Surrogate-model predictions

[ML-r²SCAN+rVV10] I4/mmm In(110) on Pnma CaTiO3(010) (remark: this method failed a lab check: work of separation): work of separation per unit area = 0.7 J m-2
[ML-r²SCAN+rVV10] Im-3m V(110) on Pmn21 Ag3AsS4(110) (remark: this method failed a lab check: work of separation): work of separation per unit area = 3.7 J m-2
[ML-r²SCAN+rVV10] film of tetragonal CuMnAs(001) on TiSi2(010) [Cmcm]: work of separation per unit area = 3.3 J m-2
[ML-r²SCAN+rVV10] film of cubic HfN(100) on tetragonal Hf3Ge2(100): work of separation per unit area = 2.7 J m-2
[ML-r²SCAN+rVV10] film of trigonal ZrTe2(0001) on hexagonal TiB2(0001): work of separation per unit area = 2.2 J m-2
[ML-r²SCAN+rVV10] film of rhombohedral Ga2O3(10-11) on cubic AgSbF6(100): work of separation per unit area = 0.9 J m-2
[ML-r²SCAN+rVV10] film of Al(111) on In2O3(0001) (corundum type) (remark: this method failed a lab check: a work of adhesion's change between two substrates): interface separation energy = 2.5 J m-2
[ML-r²SCAN+rVV10] P63/mmc Pt2B(0001) on F-43m CdS(110) (remark: this method failed a lab check: work of separation): work of separation per unit area = 1.6 J m-2
[ML-r²SCAN+rVV10] film of cubic Nb3Te(111) on trigonal Ho2O2Se(0001) (remark: this method failed a lab check: work of separation): work of separation per unit area = 2 J m-2
[ML-r²SCAN+rVV10] film of cubic Co2MnSi(111) on orthorhombic OsP2(010) (remark: this method failed a lab check: work of separation): work of separation per unit area = 3.4 J m-2
[ML-r²SCAN+rVV10] Pm-3n Nb3Sn(100) on Pnnm CrB4(101): work of separation per unit area = 4.1 J m-2
[ML-r²SCAN+rVV10] Cmcm Pd3S(111) on P6/mmm YB2(10-11): work of separation per unit area = 3.3 J m-2
[ML-r²SCAN+rVV10] Fd-3m Ti2C(111) on R-3 CaSnF6(01-12) (remark: this method failed a lab check: work of separation): work of separation per unit area = 4.1 J m-2
[ML-r²SCAN+rVV10] film of hexagonal AlB2(10-11) on hexagonal CdSe(0001)A (remark: this method failed a lab check: work of separation): work of separation per unit area = 0.7 J m-2
[ML-r²SCAN+rVV10] film of Rh(111) on tugarinovite-structured MoO2(010) (remark: this method has passed no lab check, and failed one on pairs that react): interface separation energy = 2 J m-2
[ML-r²SCAN+rVV10] film of hexagonal Cr2AlC(0001) on tetragonal Sr4As2O(101) (remark: this method failed a lab check: work of separation): work of separation per unit area = 1.8 J m-2
[ML-r²SCAN+rVV10] film of Ti(0001) on thortveitite-structured Y2Si2O7(111) (remark: this method failed a lab check: a work of adhesion's change between two substrates): interface separation energy = 2.3 J m-2
[ML-r²SCAN+rVV10] film of tetragonal IrO2(101) on hexagonal MgB2(0001): work of separation per unit area = 3.9 J m-2
[ML-r²SCAN+rVV10] film of RuAl(110) on Pb-terminated tetragonal perovskite-structured PbTiO3(100) (remark: this method failed a lab check: a work of adhesion's change between two substrates): interface separation energy = 1.2 J m-2
[ML-r²SCAN+rVV10] film of tetragonal Sr2TiO4(001) on tetragonal PbTiO3(210): work of separation per unit area = 1.6 J m-2
[ML-r²SCAN+rVV10] film of orthorhombic FeB(210) on cubic ErMg(110): work of separation per unit area = 3 J m-2
[ML-r²SCAN+rVV10] AgMg(110) on TiO2(110) (brookite structure) (remark: this method failed a lab check: a work of adhesion's change between two substrates): interface separation energy = 1.3 J m-2
[ML-r²SCAN+rVV10] Nb(110) on MoB(112) (α-MoB structure) (remark: this method has passed no lab check, and failed one on pairs that react): interface separation energy = 4.8 J m-2
[ML-r²SCAN+rVV10] film of orthorhombic TiGe2(111) on orthorhombic RuAs2(010) (remark: this method failed a lab check: work of separation): work of separation per unit area = 1.7 J m-2
[ML-r²SCAN+rVV10] film of hexagonal Hf(0001) on hexagonal YGa2(10-11): work of separation per unit area = 3.1 J m-2
[ML-r²SCAN+rVV10] film of cubic Cu(110) on orthorhombic Pd2B(101): work of separation per unit area = 3.1 J m-2
[ML-r²SCAN+rVV10] film of orthorhombic ScGe(010) on rhombohedral SrCN2(01-12) (remark: this method failed a lab check: work of separation): work of separation per unit area = 1.2 J m-2
[ML-r²SCAN+rVV10] film of cubic TiRu(110) on hexagonal Ru(0001): work of separation per unit area = 5.2 J m-2
[ML-r²SCAN+rVV10] film of cubic HoRh(110) on cubic ZrC(100): work of separation per unit area = 2.5 J m-2
[ML-r²SCAN+rVV10] film of hexagonal Mo2GaC(0001) on trigonal MgO2H2(0001) (remark: this method failed a lab check: work of separation): work of separation per unit area = 0.8 J m-2
[ML-r²SCAN+rVV10] P-6m2 TaN(10-10) on R-3 BaSnF6(10-10) (remark: this method failed a lab check: work of separation): work of separation per unit area = 0.4 J m-2
[ML-r²SCAN+rVV10] film of cubic Co2MnSi(111) on hexagonal Ti3Al(0001): work of separation per unit area = 4.6 J m-2